compound	space group	theory	imaginary dielectric function ε<sub>2</sub> (interband only) at 3 eV
tetragonal YLiAl<sub>5</sub>	P4/mmm, #123	ML-r2SCAN meta-GGA	18.2
tetragonal Y<sub>6</sub>InSb<sub>4</sub>C<sub>3</sub>	I4mm, #107	ML-r²SCAN+rVV10	10.7
tetragonal Ba<sub>2</sub>In<sub>7</sub>Ge	P-4m2, #115	ML-r2SCAN meta-GGA	14.9
La2Ir3MgAs4	P-4m2	ML-r2SCAN meta-GGA	11.3